Estimates, from a fitted model

Each compound, then its ML-estimated band gap [eV]
K2TaCuS4, 2.93
Cs4Tl2O5, 2.16
Ni₀.₀₆Be₀.₉₄Al₂O₄ (nickel beryllium aluminum oxide), 6.67
Cs2AgPSe4, 2.05
CsF₀.₄I₀.₆, 6.03
Ga₁.₂In₀.₈Se₃ (gallium indium selenide), 2.19
Al₀.₈₈Co₀.₁₂TaO₄ (aluminum cobalt tantalum oxide) (P2/c, #13), 3.87
NaEuSe₂ (sodium europium selenide), 1.42
NaCdN (sodium cadmium nitride), 0.84
Rb₂LiBi(IBr₂)₂, 2.34
Si₀.₁Sn₀.₉S (Pnma, #62), 1.32
Sr₃Fe₂WO₉ (strontium iron tungsten oxide), 2.09
VAg3Se4, 1.06
CsAsP₂S₆ (P2₁, #4), 2.83
K₀.₀₁Rb₀.₉₉Br (potassium rubidium bromide), 7.05
VAgSn₂O₇ (vanadium silver tin oxide), 2.63
PtB₂O₃F₂, 2.91
BaAl₂SnS₆ (barium aluminum tin sulfide), 2.97
K₀.₁Rb₁.₉Te₅ (potassium rubidium telluride), 0.90
Ca₆ZnSi₅SnO₁₈, 5.31
RbPbTeS₃F, 1.85
AgP₀.₀₂As₀.₉₈PbS₃, 1.87
Ag₂CrSnN₃.₄Br₀.₆, 1.29
Mn0.95Cd0.05S2, 1.93
Fe₂V₂O₇ (iron vanadium oxide) (P1̄, #2), 0.90
Ag₇P₃Mg₀.₀₅Pb₀.₉₅Se₁₂, 1.61
Gd₄V(SeO)₄, 0.48
AsH₈N₄Cl, 4.90
OPt₀.₉₅Fe₀.₀₅, 1.04
Tb₃Si₂S₈Cl, 2.93
GeCu(PSe₃)₂, 1.46
LaP₃(PbO₄)₃, 4.43